# A fitted model's guesses (not simulated directly)

We ran ML-HSE06 with spin–orbit coupling on the Al<sub>0.4375</sub>Ga<sub>0.5625</sub>As<sub>0.5</sub>P<sub>0.5</sub>/In<sub>0.25</sub>Al<sub>0.0625</sub>Ga<sub>0.6875</sub>As heterojunction, coherently strained to (001)-oriented GaP (remark: this method failed a lab check) and found that its conduction band offset E<sub>c</sub>(second layer) − E<sub>c</sub>(first layer) is -0.10 eV.